Ca2MgSbAs [Cmc21] was studied in ML-HSE06, where its electronic polarisability equals 23 Å³ per formula unit.
Within ML-r²SCAN and HSE06, BaCr2Te4 [Pmmn] is found to have an electronic polarisability of 40 Å³ per formula unit.
Ba2MgSbAs [Cmc21] was studied in ML-r²SCAN and r²SCAN+rVV10, where its electronic polarisability equals 30 Å³ per formula unit.
Within ML-r²SCAN and r²SCAN+rVV10, In4SnS4 [Cc] is found to have an electronic polarisability of 44 Å³ per formula unit.
Within ML-r²SCAN+U and HSE06, YAlSO6 [P-31c] is found to have an electronic polarisability of 9 Å³ per formula unit.
Within ML-HSE06, Na2MoO3(SO3) [P3c1] is found to have an electronic polarisability of 12 Å³ per formula unit.
Within ML-HSE06, YAlCo3B2O9 [C2/m] is found to have an electronic polarisability of 17 Å³ per formula unit.
Within ML-r²SCAN and r²SCAN+rVV10, SrCa2As2 [P-3m1] is found to have an electronic polarisability of 23 Å³ per formula unit.